Estimates, from a fitted model

For each compound: ML-estimated atomic volume Ω [Å³]; ML-estimated Debye temperature [kelvin]; ML-estimated shear modulus [GPa]
NaZnAsO<sub>4</sub>, 14.01 331 22
Li<sub>2</sub>ZnSiSe<sub>4</sub>, 22.5 261 18
C<sub>7</sub>H<sub>7</sub>OS<sub>4</sub>Mo, 13.66 229 6.6
CoHg(SeCO)4, 21.1 174 8
K<sub>2</sub>Ag<sub>4</sub>B<sub>12</sub>Te<sub>3</sub>O<sub>24</sub>, 13.04 341 26
MnSn<sub>3</sub>Te<sub>6</sub>S<sub>2</sub>, 29.0 162 15
Ba<sub>2</sub>Nd<sub>2</sub>MgO<sub>6</sub>, 15.78 372 62
Ag<sub>2</sub>TiBr<sub>6</sub>, 28.1 131 7.9
Rb<sub>2</sub>ZnFeF<sub>7</sub> (#74), 14.94 343 29
SrFe3Si2HO9, 11.28 488 50
HTiCl<sub>3</sub>, 20.5 210 9
CsCdCl<sub>2.94</sub>F<sub>0.06</sub>, 28.7 212 16
Y<sub>2</sub>Bi, 28.8 224 33
RbSr<sub>4</sub>B<sub>3</sub>O<sub>9</sub>, 14.33 340 28
TaMnGe, 14.69 366 90
SbAu2 (Fd-3m), 20.0 164 24
CeZrBi<sub>2</sub>O<sub>7</sub>, 14.34 328 51
KCuS, 23.1 262 17
Co<sub>2</sub>SnSb, 16.60 313 62
Al<sub>3</sub>O<sub>3</sub>I, 15.96 405 42
KLi<sub>2</sub>GaO<sub>3</sub>, 12.20 475 36
Cs<sub>2</sub>FeAs<sub>6</sub>H<sub>2</sub>C<sub>5</sub>O<sub>2</sub> (#15), 22.8 175 9
Eu<sub>17</sub>Si<sub>31</sub>, 21.4 326 42
WFeBi<sub>2</sub> (#194), 21.0 167 33
CrH5Ru2C6ClO4 (P21/c), 13.71 295 14
RbNbS(AsS<sub>4</sub>)Cl (#129), 25.8 196 11
ZrTl<sub>2</sub>Si<sub>3</sub>O<sub>9</sub>, 14.90 385 41
In2SmO2 (#139), 18.95 237 31
Co<sub>8</sub>Li<sub>3</sub>O<sub>21</sub>, 10.38 440 40
Sr<sub>3</sub>Bi<sub>6</sub>PbSe<sub>13</sub>, 28.6 184 23
GaO<sub>12</sub>B<sub>4</sub>NCl<sub>4</sub>, 14.72 286 12
La<sub>3</sub>Dy<sub>2</sub>AlCrO<sub>12</sub>, 14.19 407 55